These calculated values have been blurred a little, so none is exact.

The predicted band offset CBM(top layer) − CBM(bottom layer) for GaS on ZrS3, using approximate r²SCAN+rVV10 with HSE06 band edges, is 0.90 eV.
The approximate r²SCAN number for the work of separation W_sep without relaxation of ZrO2 with a crystalline MoTiC2 metal gate, interfacial oxygen 4.5 nm⁻² (remark: a learned potential made the glass) is 3.18 J/m2.
For the p-type Schottky barrier height of the monoclinic TaAs2(10-1)/cubic SrSe(100) interface (remark: this method failed a lab check: a barrier's change between two metals on one substrate), approximate r²SCAN+rVV10 with HSE06 band edges yields 0.3 eV.
The table lists the approximate HSE06 complex binding energy (positive if bound) for Lu_Hf× + Si_Hf• ⇌ (Lu_Hf-Si_Hf)• for the Si-Lu pair (Si_Hf–Lu_Hf) in monoclinic hafnium(IV) oxide (remark: the host may rearrange around Lu_Hf–Si_Hf(+1)) as 0.42 eV.
What does approximate PBE0 give for the (1−/2−) CTL below the CBM of the H-vacancy pair (H_i–V_O) in cubic scandium sesquioxide (#206) (remark: at or just beyond a band edge in HSE06)? about 0.92 eV.
The short answer is that the approximate r²SCAN vacancy formation energy for V_W-mediated Nb_W diffusion in W (wolfram) is 4.00 eV.
With exchange and correlation described by approximate r²SCAN (VASP, on a learned potential's structure, coarse mesh), the per-defect segregation energy for a (11-23) grain boundary in Ru with S in hole 1 and C in hole 2 is about -1.48 eV.
We report the approximate HSE06 relative energy E_rel at the gallium site in the 1st atomic plane of GaN (main interface site taken as zero) for iron substituted for aluminum or gallium at the interface between AlN and the GaN(0001) substrate (2.85·10¹⁴ at./cm²) as 0.08 eV.
Q: What is the approximate r²SCAN (Ansatz, on a learned potential's structure, mesh ang: 32) per-defect segregation energy for a Σ3(111) grain boundary in Mo with N for its roomy atom, in a 2-fold cell? A: about -1.3 eV.
This section concerns the MgSe/In0.125Al0.875As0.8125Sb0.1875 interface (substrate: InP(110)), whose band offset VBM(first layer) − VBM(second layer) in approximate HSE06 + spin-orbit coupling is -1.88 eV.
